- AlGaN₂(100) [wurtzite (11-20)] with a NaMgF₃(010) overlayer: ML-r2SCAN+rVV10 (remark: this method failed a lab check) ideal work of separation (W_sep) 2.30 J/m²
- triclinic InPb₃AuSe₂S₃ [P-1]: ML-r2SCAN+rVV10 bulk modulus B 39.6 GPa
- rhombohedral Hf₃V₂N₆ [R-3m]: ML-r2SCAN predicted energy gap 0.00 eV
- rhombohedral GeTe [R3m], (10-11) surface, from the bulk band edges: ML-r2SCAN VBM depth below vacuum 4.62 eV
- KNbO₃–PbSnO₃ heterointerface, pseudomorphic on Ba₀.₅Pb₀.₅TiO₃(001): an ML model of a dielectric-dependent hybrid + SOC (remark: this method failed a lab check) valence band offset of KNbO₃ with respect to PbSnO₃ -0.44 eV
- CaBeSi2Sb4 [I-4], at 300 K: ML-r2SCAN isotopically pure lattice thermal conductivity 1.75 W m-1 K-1
- monoclinic TiSn₃S₆ [P2₁/m]: ML-r2SCAN bulk modulus B 31.4 GPa
- monoclinic PdTaN₃ [C2/m], Ta_Pd: ML-r2SCAN+rVV10 with HSE06 band edges (remark: further charges may be stable) (0/+) donor level above the valence band 1.25 eV